Estimates for ideal, clean interfaces

* P4/nmm BiOBr(001) on R-3m RbTmS2(10-11): surrogate r2SCAN+rVV10 work of separation 0.24 J m-2
* LaCu2(10-11) covered by CuTe(001): surrogate r2SCAN+rVV10 work of separation 1.46 J m-2
* interface between Be(0001) and matlockite-structured LaOCl(001): surrogate r2SCAN+rVV10 (remark: this method failed a lab check: a work of adhesion's change between two substrates) work of separation 0.29 J m-2
* FeNi3(110) covered by Pd2B(101): surrogate r2SCAN+rVV10 work of separation 3.7 J m-2
* Co2AlSi2(11-20) covered by SrSn(001): surrogate r2SCAN+rVV10 work of separation 1.62 J m-2
* CaI2(0001) covered by Ba3P4(010): surrogate r2SCAN+rVV10 work of separation 0.25 J m-2
* PbBrF(001) covered by A15 W(110): surrogate r2SCAN+rVV10 (remark: this method failed a lab check: work of separation) work of separation 0.89 J m-2
* Cr(100) covered by LaMg(100): surrogate r2SCAN+rVV10 work of separation 1.98 J m-2